## Pd₇NbTe₂ (No. 139)
ML-r²SCAN results
elastic tensor component C11: 163 GPa

## SrP4 (P21/c)
ML-r²SCAN results
elastic tensor component C11: 73 GPa

## AlMgHf₂N (No. 115)
ML-r²SCAN results
elastic tensor component C11: 255 GPa

## W₂V (No. 139)
ML-r²SCAN results
elastic tensor component C11: 467 GPa